Surrogate-model predictions for known or invented materials (not first-principles results)

Calculations on intermetallic SrCo2InPt (I4mm) with ML-r2SCAN meta-GGA yield an average sound velocity of 2.14 km s⁻¹.
Calculations on Mn2ZnGa8Fe16Ag2Pt4 (P4/mmm) with ML-r2SCAN meta-GGA yield an average sound velocity of 2.50 km s⁻¹.
Calculations on intermetallic PdTcTa4 (P-3) with ML-r2SCAN meta-GGA yield an average sound velocity of 2.63 km s⁻¹.
With ML-r2SCAN meta-GGA, we obtain for C16H6CuN8 (P-1) an average sound velocity of 2.11 km s⁻¹.
Calculations on ytterbium gallium silicide (Yb2GaSi2) (P4/mbm) with ML-r2SCAN meta-GGA yield an average sound velocity of 2.87 km s⁻¹.
With ML-r2SCAN meta-GGA, we obtain for intermetallic La2Pt2Zn (Immm) an average sound velocity of 1.72 km s⁻¹.
Calculations on Ca2La6CeLu3Cu8 (Cmmm) with ML-r2SCAN meta-GGA yield an average sound velocity of 1.98 km s⁻¹.
With ML-r²SCAN+U, we obtain for ZnSiO3 (Pbca) an average sound velocity of 3.85 km s⁻¹.
With ML-r2SCAN meta-GGA, we obtain for LiBe2FeNi2Pd2 (P4/nmm) an average sound velocity of 3.35 km s⁻¹.
Calculations on intermetallic Ba4SrGa5Sn (P-6m2) with ML-r2SCAN meta-GGA yield an average sound velocity of 2.26 km s⁻¹.
With ML-r2SCAN meta-GGA, we obtain for tungsten tin telluride (W4Sn3Te) (Pm) an average sound velocity of 2.02 km s⁻¹.
Calculations on magnesium aluminum gallium selenide (Mg3Al6Ga12Se14) (P21/c) with ML-r²SCAN+rVV10 yield an average sound velocity of 2.60 km s⁻¹.
Calculations on aluminum cadmium gallium sulfide (AlCd6Ga3S12) (R3) with ML-r2SCAN meta-GGA yield an average sound velocity of 2.45 km s⁻¹.
Calculations on Ca5Hf4BN6 (P4/mmm) with ML-r2SCAN meta-GGA yield an average sound velocity of 3.83 km s⁻¹.
With ML-r2SCAN meta-GGA, we obtain for nickel sulfide (Ni7S3) (P63mc) an average sound velocity of 3.01 km s⁻¹.
With ML-r2SCAN meta-GGA, we obtain for Zn2TePdRhAu (Cmc21) an average sound velocity of 1.90 km s⁻¹.